Machine-learning estimates, not calculations

cubic AuZn (110) covered by cubic ScPt (110) was studied in estimated r2SCAN+rVV10, where its interfacial work of separation equals 2.64 J/m^2. hexagonal WS$_2$ (0001) covered by cubic SiC$_2$N$_4$ (111) was studied in estimated r2SCAN+rVV10, where its interfacial work of separation equals 0.38 J/m^2. Within estimated r2SCAN+rVV10, β-ZrMo$_2$O$_8$ (11-1) covered by monoclinic YNbO$_4$ (010) is found to have an interfacial work of separation of 1.59 J/m^2. Within estimated r2SCAN+rVV10, hexagonal Pt$_2$B (10-10) covered by monoclinic Ni$_3$Sn$_4$ (100) is found to have an interfacial work of separation of 2.9 J/m^2. Within estimated r2SCAN+rVV10, β-In$_2$S$_3$ (001) covered by tetragonal NbPd$_3$ (001) (remark: this method failed a lab check: work of separation) is found to have an interfacial work of separation of 2.17 J/m^2. Within estimated r2SCAN+rVV10, hexagonal Sc$_5$Si$_3$ (10-10) covered by cubic CoAl (110) is found to have an interfacial work of separation of 3.6 J/m^2. Within estimated r2SCAN+rVV10, Pnma Cr3C2(101) on Im-3m W(110) is found to have an interfacial work of separation of 5.63 J/m^2. WC-type MoP (10-10) covered by fcc Co (110) was studied in estimated r2SCAN+rVV10, where its interfacial work of separation equals 3.81 J/m^2.